Formula & Symmetry & Theory & Remark & top zone-centre optical mode [cm-1] \\
\hline
La3TaO7 & P-1 & ML-r²SCANh & without LO-TO splitting & 808 \\
Zn7SiRuO7 & P-1 & ML-r²SCAN+rVV10 & without LO-TO splitting & 867 \\